Surrogate-model predictions

ML-predicted HSE06 predicts that a B_Si-Ta_Si pair in beta-Si₃N₄ has a binding energy of the complex for (B_Si–Ta_Si) (q = -2) formed from B_Si (q = -1) + Ta_Si (q = -1) (energy released on pairing) of -0.08 eV.
ML-predicted HSE06 predicts that a Be_Ga-Ti_Ga pair in GaN (gallium nitride) has a binding energy of the complex for E_F at the VBM (energy released on pairing) of 0.18 eV.
ML-estimated r2SCAN predicts that interstitial potassium diffusion in rutile SnO₂ (P4₂/mnm) (charge state +1) has a migration barrier of 0.43 eV.
estimated HSE06 gives interstitial F next to interstitial Mn in monoclinic HfO2 (P21/c) a binding energy of the complex for neutral defects (energy released on pairing) of 2.78 eV.
surrogate HSE06 predicts that Be on Ga's site next to Nb on Ga's site in β-Ga2O3 (C2/m) (remark: shallow levels aren't counted) has an E_CBM - E(2+/1+) of 3.85 eV.
ML-estimated HSE06 predicts that a F_O-Kᵢ pair in corundum (Al₂O₃) has a binding energy of the complex for neutral defects (energy released on pairing) of 2.47 eV.
ML-predicted HSE06 predicts that a Li_Al-Mn_Al pair in AlN (aluminum nitride) has a binding energy of the complex for E_F at the VBM (energy released on pairing) of -0.01 eV.
ML-HSE06 predicts that N on O's site next to Sc on Si's site in alpha-quartz SiO2 (P3221) (remark: shallow levels aren't counted) has an E(1-/2-) - E_VBM of 5.22 eV.
estimated HSE06 predicts that a Cᵢ-Liᵢ pair in C (Fd3̄m) has a binding energy of the complex for E_F at the VBM (energy released on pairing) of 1.04 eV.
surrogate HSE06 gives a Mo_Cu-Na_Cu pair in cuprite Cu₂O a binding energy of the complex for (Mo_Cu–Na_Cu) (q = 0) formed from Mo_Cu (q = 0) + Na_Cu (q = 0) (energy released on pairing) of 0.07 eV.
ML-predicted HSE06 gives a Re_In-V_O pair in c-In₂O₃ (remark: shallow levels aren't counted) an E(5+/4+) - E_VBM of 1.42 eV.
surrogate HSE06 predicts that Sn on Hf's site next to Sn on Si's site in HfSiO4 (I41/amd) (remark: shallow levels aren't counted) has an E(0/2-) - E_VBM of 5.12 eV.
ML-HSE06 gives a Co_Si-Ga_Si pair in Si (remark: shallow levels aren't counted) an E(0/1-) - E_VBM of 0.81 eV.
estimated HSE06 gives a Cᵢ-Cuᵢ pair in 4H-SiC (remark: shallow levels aren't counted) an E_CBM - E(0/1-) of 1.07 eV.
ML-predicted r2SCAN predicts that interstitial phosphorus diffusion in bulk 2H-WSe₂ (P6₃/mmc) (charge state +3) has a migration barrier of 1.46 eV.
ML-HSE06 gives a W_Ga-Naᵢ pair in GaAs (gallium arsenide) (remark: shallow levels aren't counted) an E_CBM - E(3+/2+) of 1.31 eV.
estimated r2SCAN gives Ta migration by the interstitial mechanism in LaAlO3 (R-3c) (rhombohedral, charge +3) a migration barrier of 1.91 eV.
estimated HSE06 gives Ca on Sr's site next to Hf on Sr's site in tetragonal SrTiO3 (I4/mcm) (remark: shallow levels aren't counted) an E(1+/0) - E_VBM of 3.37 eV.
ML-predicted HSE06 gives a Mg_Sc-Naᵢ pair in cubic Sc₂O₃ a binding energy of the complex for E_F at midgap (energy released on pairing) of 0.59 eV.
ML-predicted HSE06 gives a Li_B-Mn_B pair in h-BN (remark: shallow levels aren't counted) an E(1+/0) - E_VBM of 1.18 eV.
ML-predicted HSE06 predicts that Se on P's site next to interstitial Cu in zinc-blende GaP (F-43m) has a binding energy of the complex for neutral defects (energy released on pairing) of 1.1 eV.
estimated HSE06 predicts that a Hf_Zr-Na_Zr pair in baddeleyite (ZrO₂) has a binding energy of the complex for (Hf_Zr–Na_Zr) (q = -1) formed from Hf_Zr (q = 0) + Na_Zr (q = -1) (energy released on pairing) of 0.01 eV.
ML-HSE06 predicts that Cd on Zn's site next to Nb on Zn's site in zinc-blende ZnS (F-43m) (remark: shallow levels aren't counted) has an E(1+/0) - E_VBM of 2.53 eV.
ML-predicted HSE06 gives a Ca_In-Fᵢ pair in CuAu-type In₀.₅Ga₀.₅As (an ordered alloy) a binding energy of the complex for (Ca_In–Fᵢ) (q = -2) formed from Ca_In (q = -1) + Fᵢ (q = -1) (energy released on pairing) of 0.08 eV.